Predictions of a model fitted to DFT for materials that may not exist (not calculations).

Q: What does ML-r2SCAN and HSE06 give for BaGd2O4 (barium gadolinium oxide) (Fd-3m, No. 227)?
A: The IR intensity of the most intense mode is 3673 km/mol.

Q: What does ML-r2SCAN give for NaMgAlF6 (sodium magnesium aluminum fluoride) (P321, No. 150)?
A: The IR intensity of the most intense mode is 514 km/mol.

Task: estimate the ML-r2SCAN+U and HSE06 result for Ce2NiSrO6 (cerium nickel strontium oxide) (P1, No. 1).
Answer: IR intensity of the most intense mode 1404 km/mol

Q: What does ML-r2SCAN+rVV10 and r2SCAN give for MgGa2Se2S2 (R-3m, No. 166)?
A: The IR intensity of the most intense mode is 975 km/mol.

Task: estimate the ML-r2SCAN+rVV10 and r2SCAN result for C4H10ONBr (P21/c, No. 14).
Answer: IR intensity of the most intense mode 1059 km/mol

Task: estimate the ML-r2SCAN+rVV10 and r2SCAN result for Mg6Al2Te6Se5 (Pca21).
Answer: IR intensity of the most intense mode 855 km/mol

Q: What does ML-r2SCAN+rVV10 and r2SCAN give for SnN2S2 (C2/m, No. 12)?
A: The IR intensity of the most intense mode is 485 km/mol.

Task: estimate the ML-r2SCAN+rVV10 and r2SCAN result for K(NH3)Cl (P21, No. 4).
Answer: IR intensity of the most intense mode 337 km/mol

Task: estimate the ML-r2SCAN+rVV10 and r2SCAN result for strontium orthosilicate (P21/m, No. 11).
Answer: IR intensity of the most intense mode 771 km/mol

Q: What does ML-r2SCAN+rVV10 and r2SCAN give for Sr3In2P4 (C2/c)?
A: The IR intensity of the most intense mode is 939 km/mol.

Q: What does ML-r2SCAN give for Ra2SrTeO6 (Fm-3m, No. 225)?
A: The IR intensity of the most intense mode is 2393 km/mol.

Task: estimate the ML-r2SCAN+U and HSE06 result for MgSc2AsO6 (P1, No. 1).
Answer: IR intensity of the most intense mode 1150 km/mol

Q: What does ML-r2SCAN+U and HSE06 give for CsV(SO4)2 (P-3, No. 147)?
A: The IR intensity of the most intense mode is 5867 km/mol.

Task: estimate the ML-r2SCAN result for PdGeO4 (C2/m, No. 12).
Answer: IR intensity of the most intense mode 1267 km/mol

Q: What does ML-r2SCAN give for yttrium niobate (P2/c, No. 13)?
A: The IR intensity of the most intense mode is 1509 km/mol.

Task: estimate the ML-r2SCAN+U and HSE06 result for CaMo2O4 (calcium molybdenum oxide) (Cmcm, No. 63).
Answer: IR intensity of the most intense mode 1556 km/mol

Task: estimate the ML-r2SCAN result for MgSn(VO4)2 (Amm2).
Answer: IR intensity of the most intense mode 3329 km/mol

Task: estimate the ML-r2SCAN result for sodium indium tungstate (P2, No. 3).
Answer: IR intensity of the most intense mode 1824 km/mol

Q: What does ML-r2SCAN and HSE06 give for LaCoOSe (Pnma, No. 62)?
A: The IR intensity of the most intense mode is 630 km/mol.

Q: What does ML-r2SCAN give for NaSr(N3)3 (C2/c, No. 15)?
A: The IR intensity of the most intense mode is 2899 km/mol.

Q: What does ML-r2SCAN+rVV10 and r2SCAN give for Ba5Sn2P6 (Pbam)?
A: The IR intensity of the most intense mode is 1479 km/mol.

Q: What does ML-r2SCAN+rVV10 and r2SCAN give for RbAuUTeSe2 (Cmcm, No. 63)?
A: The IR intensity of the most intense mode is 259 km/mol.

Task: estimate the ML-r2SCAN+U and HSE06 result for BaMn(SeO4)2 (R-3, No. 148).
Answer: IR intensity of the most intense mode 2056 km/mol

Q: What does ML-r2SCAN give for K12Sn3PbF28 (Pm)?
A: The IR intensity of the most intense mode is 693 km/mol.

Q: What does ML-r2SCAN+rVV10 and r2SCAN give for potassium tetrachlorostannate(II) (Cc, No. 9)?
A: The IR intensity of the most intense mode is 202 km/mol.

Task: estimate the ML-r2SCAN+rVV10 and r2SCAN result for Al3InBi4Se12 (aluminum indium bismuth selenide) (Cmce, No. 64).
Answer: IR intensity of the most intense mode 1214 km/mol

Q: What does ML-r2SCAN+U and PBEsol+U give for LiTlCdO3 (P21/m)?
A: The IR intensity of the most intense mode is 811 km/mol.

Q: What does ML-r2SCAN give for Ba2Mg7F18 (barium magnesium fluoride) (P-1, No. 2)?
A: The IR intensity of the most intense mode is 731 km/mol.

Task: estimate the ML-r2SCAN+rVV10 and r2SCAN result for BaSr2ZnO4 (barium strontium zinc oxide) (R-3, No. 148).
Answer: IR intensity of the most intense mode 1075 km/mol

Q: What does ML-r2SCAN give for Ba2As2O7 (Cmc21)?
A: The IR intensity of the most intense mode is 886 km/mol.

Q: What does ML-r2SCAN+U and HSE06 give for CdTi2O5 (cadmium titanium oxide) (C2/c, No. 15)?
A: The IR intensity of the most intense mode is 2089 km/mol.

Task: estimate the ML-PBEsol+U result for Sr4W5Se6O34 (P21, No. 4).
Answer: IR intensity of the most intense mode 2401 km/mol